formula, symmetry, theory, remark, estimated band gap [eV]
CsHfGeSe5, Pc, ML-DFT-HSE06, -, 1.46
indium aluminum oxide (In2Al2O7), P-1, ML-DFT-HSE06, -, 3.91
niobium aluminum gallium germanide (Nb7Al7Ga10Ge2), Fdd2, ML-DFT-HSE06, -, 0.00
PS, R-3, ML-DFT-HSE06, -, 2.99
CaMgFe(PO4)2, P-1, ML-DFT-HSE06, -, 4.09
Sc-Cu-Ga compound ScCu3Ga2, P6/mmm, ML-DFT-HSE06, -, 0.00
YIn3As4, Cm, ML-GW (G0W0@HSE06), -, 1.08
CdZr2O5, Cmcm, ML-DFT-HSE06, -, 5.18
LiB2AsSe2, Pccn, ML-G0W0 with spin-orbit coupling, -, 2.54
CaGa2S2Se2, Fddd, ML-DFT-HSE06, -, 3.36
C5H3N3, P212121, ML-DFT-HSE06, -, 4.48
ErHPo, P-6m2, ML-DFT-HSE06, 4f levels left out, 1.94